Machine-learning estimates, not calculations

[ML-predicted HSE] monoclinic HfO2 (space group P21/c), interstitial Cu next to interstitial Cu (remark: shallow levels aren't counted): (2+/0) CTL above the VBM = 4.41 eV
[ML-predicted HSE] alpha-quartz GeO₂ (space group P3₁21, #152), complex of an As-for-Ge substitution and a Sr-for-Ge substitution (remark: shallow levels aren't counted): (+/0) CTL above the VBM = 1.62 eV
[ML-predicted HSE] 4H-SiC, complex of a F-for-C substitution and a N-for-Si substitution (remark: shallow levels aren't counted): acceptor ionization energy (0/−) = 2.87 eV
[ML-predicted HSE] m-ZrO₂, complex of a Mo-for-Zr substitution and Cu at an interstitial site (remark: shallow levels aren't counted): (+/0) CTL above the VBM = 4.16 eV
[estimated HSE] GaN, complex of a Fe-for-Ga substitution and a W-for-Ga substitution (remark: shallow levels aren't counted): (2+/+) CTL above the VBM = 1.84 eV
[surrogate HSE] Si, complex of a substitutional Ca dopant and Cu at an interstitial site (remark: shallow levels aren't counted): acceptor ionization energy (0/−) = 0.62 eV